Neural-network predictions:

* CdSe/CdS1−xSex (x = 0.8125) on a (110) CdS0.1875Se0.8125 substrate: ML-HSE06 with spin–orbit coupling (remark: this method failed a lab check) valence band offset E_v(CdSe) − E_v(CdS0.1875Se0.8125) 0.09 eV
* InxGa1−xSb (x = 0.0625)/InxAl1−xAs (x = 0.375) on a (001) AlAs substrate: ML-HSE06 with spin–orbit coupling (remark: this method failed a lab check) valence band offset E_v(In0.0625Ga0.9375Sb) − E_v(In0.375Al0.625As) 1.39 eV
* In0.9375Ga0.0625As/Al0.5625Ga0.4375Sb on GaSb(001): ML-HSE06 with spin–orbit coupling (remark: this method failed a lab check) valence band offset E_v(In0.9375Ga0.0625As) − E_v(Al0.5625Ga0.4375Sb) -0.34 eV
* AlxGa1−xP (x = 0.9375)/In0.1875Ga0.8125As0.6875Sb0.3125 on a (001) Al0.125Ga0.875P substrate: ML-HSE06 with spin–orbit coupling (remark: this method failed a lab check) valence band offset E_v(Al0.9375Ga0.0625P) − E_v(In0.1875Ga0.8125As0.6875Sb0.3125) -1.83 eV
* In0.875Ga0.125As/In0.125Al0.875As0.9375Sb0.0625 on GaAs0.19P0.81(110): ML-HSE06 with spin–orbit coupling (remark: this method failed a lab check) valence band offset E_v(In0.875Ga0.125As) − E_v(In0.125Al0.875As0.9375Sb0.0625) 0.61 eV
* AlAs1−xPx (x = 0.3125)/Si1−xGex (x = 0.125) on a (110) Ge substrate: ML-HSE06 with spin–orbit coupling (remark: this method failed a lab check) valence band offset E_v(AlAs0.6875P0.3125) − E_v(Si0.875Ge0.125) -0.68 eV
* In0.8125Ga0.1875As0.5P0.5/ZnS0.125Se0.5Te0.375 on a (110) GaSb substrate: ML-HSE06 with spin–orbit coupling (remark: this method failed a lab check) valence band offset E_v(In0.8125Ga0.1875As0.5P0.5) − E_v(ZnS0.125Se0.5Te0.375) 0.23 eV
* Al0.125Ga0.875As0.875P0.125/Al0.1875Ga0.8125As0.3125P0.6875 on a (001) GaAs substrate: ML-HSE06 with spin–orbit coupling (remark: this method failed a lab check) valence band offset E_v(Al0.125Ga0.875As0.875P0.125) − E_v(Al0.1875Ga0.8125As0.3125P0.6875) 0.19 eV
* Hg0.5Zn0.0625Mg0.4375S0.4375Te0.5625/InxAl1−xP (x = 0.6875) on a (110) InAs substrate: ML-HSE06 with spin–orbit coupling (remark: this method failed a lab check) valence band offset E_v(Hg0.5Zn0.0625Mg0.4375S0.4375Te0.5625) − E_v(In0.6875Al0.3125P) -0.06 eV
* Cd0.0625Mg0.9375Se/Zn0.875Mg0.125Te on InP(001): ML-HSE06 with spin–orbit coupling (remark: this method failed a lab check) valence band offset E_v(Cd0.0625Mg0.9375Se) − E_v(Zn0.875Mg0.125Te) -1.79 eV
* InAs/In0.8125Ga0.1875As0.375P0.625 on a (110) InP substrate: ML-HSE06 with spin–orbit coupling (remark: this method failed a lab check) valence band offset E_v(InAs) − E_v(In0.8125Ga0.1875As0.375P0.625) 0.43 eV
* In0.0625Al0.125Ga0.8125As0.75P0.25/GaAs1−xPx (x = 0.125) on a (001) GaP0.625Sb0.375 substrate: ML-HSE06 with spin–orbit coupling (remark: this method failed a lab check) valence band offset E_v(In0.0625Al0.125Ga0.8125As0.75P0.25) − E_v(GaAs0.875P0.125) -0.12 eV
* Zn0.875Cd0.125Se0.6875Te0.3125/Ge on InP(001): ML-HSE06 with spin–orbit coupling (remark: this method failed a lab check) valence band offset E_v(Zn0.875Cd0.125Se0.6875Te0.3125) − E_v(Ge) -1.10 eV
* InxGa1−xP (x = 0.3125)/In0.375Al0.4375Ga0.1875P on a (001) GaAs substrate: ML-HSE06 with spin–orbit coupling (remark: this method failed a lab check) valence band offset E_v(In0.3125Ga0.6875P) − E_v(In0.375Al0.4375Ga0.1875P) 0.28 eV
* In0.0625Al0.6875Ga0.25Sb/ZnxMg1−xSe (x = 0.1875) on a (110) InAs substrate: ML-HSE06 with spin–orbit coupling (remark: this method failed a lab check) valence band offset E_v(In0.0625Al0.6875Ga0.25Sb) − E_v(Zn0.1875Mg0.8125Se) 2.10 eV
* In0.9375Al0.0625As0.875Sb0.125/Ge0.875Sn0.125 on GaSb(001): ML-HSE06 with spin–orbit coupling (remark: this method failed a lab check) valence band offset E_v(In0.9375Al0.0625As0.875Sb0.125) − E_v(Ge0.875Sn0.125) -0.60 eV
* ZnS1−xSex (x = 0.125)/InxAl1−xP (x = 0.5) on a (001) GaAs substrate: ML-HSE06 with spin–orbit coupling (remark: this method failed a lab check) valence band offset E_v(ZnS0.875Se0.125) − E_v(In0.5Al0.5P) -0.52 eV
* Si0.09375Ge0.90625/Si0.15625Ge0.8125Sn0.03125 on Ge(110): ML-HSE06 with spin–orbit coupling (remark: this method failed a lab check) valence band offset E_v(Si0.09375Ge0.90625) − E_v(Si0.15625Ge0.8125Sn0.03125) 0.01 eV
* MgS0.875Se0.125/Ge on Si0.84375Ge0.15625(001): ML-HSE06 with spin–orbit coupling (remark: this method failed a lab check) valence band offset E_v(MgS0.875Se0.125) − E_v(Ge) -2.49 eV
* In0.625Al0.375As0.75P0.25/ZnS1−xSex (x = 0.625) on a (110) InAs substrate: ML-HSE06 with spin–orbit coupling (remark: this method failed a lab check) valence band offset E_v(In0.625Al0.375As0.75P0.25) − E_v(ZnS0.375Se0.625) 0.49 eV
* In0.25Al0.0625Ga0.6875N/AlN on In0.0625Ga0.9375N(0001): ML-HSE06 with spin–orbit coupling (remark: this method failed a lab check) valence band offset E_v(In0.25Al0.0625Ga0.6875N) − E_v(AlN) 0.65 eV
* ZnTe/MgTe on a (110) CdTe substrate: ML-HSE06 with spin–orbit coupling (remark: this method failed a lab check) valence band offset E_v(ZnTe) − E_v(MgTe) 0.86 eV
* Al0.875Ga0.125Sb/MgS0.9375Se0.0625 on In0.8125Ga0.1875P(001): ML-HSE06 with spin–orbit coupling (remark: this method failed a lab check) valence band offset E_v(Al0.875Ga0.125Sb) − E_v(MgS0.9375Se0.0625) 2.54 eV
* Zn0.125Mg0.875Se0.875Te0.125/InxAl1−xP (x = 0.75) on a (001) In0.75Al0.25As substrate: ML-HSE06 with spin–orbit coupling (remark: this method failed a lab check) valence band offset E_v(Zn0.125Mg0.875Se0.875Te0.125) − E_v(In0.75Al0.25P) -0.88 eV